Estimated by a model fitted to DFT

Compound & Symmetry & Case & Method & Result \\
\hline
m-HfO2 & - & Li-H pair (Li_{i}–H_{i}) & estimated hybrid DFT (HSE06) & binding energy (positive if they attract) (between neutral defects) 3.36 eV \\
3C-SiC & F-43m & Al on C's site next to P on C's site & ML-predicted hybrid DFT (HSE06) & binding energy (positive if they attract) (Fermi level at the valence band's top) -0.5 eV \\